Estimated by a model fitted to DFT

- ThSe(100)/LuPO₄(110): surrogate r2SCAN+rVV10 (remark: this method failed a lab check: work of separation) work of separation 0.78 J/m2
- Pb(001) on CaCO3(10−14) (calcite structure): surrogate r2SCAN+rVV10 (remark: this method failed a lab check: a work of adhesion's change between two substrates) work of separation 0.33 J/m2
- Ta(110)/YPtSb(110): surrogate r2SCAN+rVV10 (remark: this method failed a lab check: work of separation) work of separation 3.37 J/m2
- Cmcm HfGe2(021) on P-62m SrAs(10-10): surrogate r2SCAN+rVV10 (remark: this method failed a lab check: work of separation) work of separation 1.22 J/m2
- LaMg₂(100)/Al(110): surrogate r2SCAN+rVV10 work of separation 2.41 J/m2
- NbO(100)/CaSe(100): surrogate r2SCAN+rVV10 (remark: this method failed a lab check: work of separation) work of separation 1.36 J/m2
- Cr₃C(011)/CaTiO₃(100): surrogate r2SCAN+rVV10 (remark: this method failed a lab check: work of separation) work of separation 2.6 J/m2
- P63/mmc Be(0001) on I4/mmm In(101): surrogate r2SCAN+rVV10 work of separation 1.38 J/m2
- YB₁₂(100)/Bi₃Se₄(0001): surrogate r2SCAN+rVV10 work of separation 1.34 J/m2
- RuGa₂(010)/MgV₂O₆(001): surrogate r2SCAN+rVV10 work of separation 0.73 J/m2
- P4/nmm BaHBr(001) on Fm-3m KBr(110): surrogate r2SCAN+rVV10 work of separation 0.3 J/m2
- film of Zn(0001) on Nb-ended Nb₂AlC(0001): surrogate r2SCAN+rVV10 (remark: this method has passed no lab check, and failed one on pairs that react) work of separation 3.43 J/m2
- film of Sr(111) on Ti-ended Ti₂GaC(0001): surrogate r2SCAN+rVV10 (remark: this method has passed no lab check, and failed one on pairs that react) work of separation 1.89 J/m2
- TmIn₃(100)/FeBO₃(10-14): surrogate r2SCAN+rVV10 (remark: this method failed a lab check: work of separation) work of separation 1.74 J/m2
- Cu(111) on TaN(10−10) (tungsten carbide structure): surrogate r2SCAN+rVV10 (remark: this method has passed no lab check, and failed one on pairs that react) work of separation 1.94 J/m2
- Ni₃S₂(10-11)/MgAl₂C₂(0001): surrogate r2SCAN+rVV10 (remark: this method failed a lab check: work of separation) work of separation 1.41 J/m2
- tetragonal BaTiO₃(100)/Cu₃TaS₄(100): surrogate r2SCAN+rVV10 work of separation 1.07 J/m2
- 1T'-MoTe₂(001)/LuNbO₄(22-1): surrogate r2SCAN+rVV10 (remark: this method failed a lab check: work of separation) work of separation 0.42 J/m2
- NdTe(100)/SrSe(100): surrogate r2SCAN+rVV10 (remark: this method failed a lab check: work of separation) work of separation 0.89 J/m2
- YPd₃(100)/RbLaSe₂(10-14): surrogate r2SCAN+rVV10 (remark: this method failed a lab check: work of separation) work of separation 1.26 J/m2
- Pm-3m SmRh(110) on R-3c AlF3(10-14): surrogate r2SCAN+rVV10 (remark: this method failed a lab check: work of separation) work of separation 1.48 J/m2
- ZnGeAs₂(110)/Ba₂ZnAs₂(010): surrogate r2SCAN+rVV10 work of separation 0.67 J/m2
- TiSi₂(001) (Fddd)/Au(100): surrogate r2SCAN+rVV10 work of separation 2.86 J/m2
- TiAl(101) on LaB6(111) (calcium hexaboride structure): surrogate r2SCAN+rVV10 (remark: this method has passed no lab check, and failed one on pairs that react) work of separation 2.81 J/m2